| Compound | Space group | Theory | Result |
|---|---|---|---|
| Pb2HgO2I2 | R-3m | ML-r2SCAN+rVV10 | hole effective mass 1.08 m_0 |
| sodium lithium beryllium sulfide Na3Li3BeS4 | P-1 | ML-DFT (r2SCAN) | hole effective mass 1.78 m_0 |
| Rb4In4TeS7 | P-1 | ML-DFT (r2SCAN) | hole effective mass 3.6 m_0 |
| GdBiS2Cl2 | P4mm | ML-DFT (r2SCAN) | hole effective mass 0.97 m_0 |
| CsCa2BBrClO3 | P21 | ML-DFT (r2SCAN) | hole effective mass 6.9 m_0 |
| Al4GeSe3S | P1 | ML-r2SCAN+rVV10 | hole effective mass 1.14 m_0 |
| Rb2LiSn4 intermetallic | P-1 | ML-DFT (r2SCAN) | hole effective mass 0.78 m_0 |
| strontium yttrium lanthanum telluride SrYLaTe4 | P2/m | ML-r2SCAN+rVV10 | hole effective mass 0.57 m_0 |
| rubidium lithium bismuth chloride RbLi2BiCl6 | R-3 | ML-r2SCAN+rVV10 | hole effective mass 6.0 m_0 |
| sodium lanthanum arsenide Na3LaAs2 | Immm | ML-r2SCAN+rVV10 | hole effective mass 0.51 m_0 |
| Ca4ScGeH7 | Pna21 | ML-DFT (r2SCAN) | hole effective mass 1.87 m_0 |
| C15H14ClN3O5 | P-1 | ML-r2SCAN+rVV10 | hole effective mass 10.4 m_0 |
| C2H6TlBr3Te | Pbcm | ML-r2SCAN+rVV10 | hole effective mass 0.86 m_0 |
| calcium barium selenide CaBa2Se3 | P-3m1 | ML-r2SCAN+rVV10 | hole effective mass 0.88 m_0 |
| AgGeBO4 | I-4 | ML-DFT (r2SCAN) | hole effective mass 4.7 m_0 |
| potassium lithium gallium arsenide K2LiGaAs2 | R3m | ML-r2SCAN+rVV10 | hole effective mass 0.67 m_0 |
| rubidium plutonium chloride Rb2PuCl6 | P42/mnm | ML-DFT (r2SCAN) | hole effective mass 6.8 m_0 |
| RbMnSn2RhF12 | P63/m | ML-r2SCAN+U | hole effective mass 15.7 m_0 |
| BaNaMgCr2O10 | P-1 | ML-DFT (r2SCAN) | hole effective mass 13.7 m_0 |
| thallium calcium bromide TlCa2Br5 | I4/mcm | ML-r2SCAN+rVV10, without spin-orbit coupling, averaged at 300 K | mean hole effective mass m_h* 1.64 m_0 |
| Y2Si4O11 | C2/c | ML-DFT (r2SCAN) | hole effective mass 6.8 m_0 |
| rubidium palladium selenide Rb3PdSe2 | Pnnm | ML-r2SCAN+rVV10 | hole effective mass 5.7 m_0 |
| Ga2SeS2 | Cc | ML-r2SCAN+rVV10 | hole effective mass 1.23 m_0 |
| Fe7Si21Ge4 | P63mc | ML-DFT (r2SCAN) | hole effective mass 1.03 m_0 |